Surrogate-model predictions

With surrogate hybrid DFT (HSE06), we obtain for P on Si's site next to a vacancy of C in 4H-SiC [P63mc] an E_bind (> 0 is attractive) for Fermi energy at mid-gap of 0.88 eV.

With ML-estimated hybrid DFT (HSE06), we obtain for the Co-Mg pair (Co_i–Mg_Hf) in monoclinic HfO2 an E_bind (> 0 is attractive) for neutral pair from neutral constituents of 6.05 eV.